ML estimates for known or invented materials (not first-principles results)

[ML-r2SCAN+rVV10] a-Ge₇₅As₁₂Se₁₃ (at.%) (remark: a learned potential made the glass): Young's modulus = 62 GPa
[ML-r2SCAN+rVV10 with HSE06 band edges] film of Co (0001) on wurtzite-structured AlN (10−10): electron barrier = 3.1 eV